A fitted model's guesses for real and hypothetical materials (not calculations):

- amorphous La<sub>2</sub>O<sub>3</sub>-PbO-Ta<sub>2</sub>O<sub>5</sub> (molar ratio 67.5:24.6:7.9): ML-r2SCAN with HSE06's shift (remark: a learned potential made the glass; this method failed a lab check) estimated Tauc-plot optical bandgap 3.6 eV
- VMoF<sub>6</sub> (Fm-3m), (211) surface plane: ML-r2SCAN+U ionization energy 5.8 eV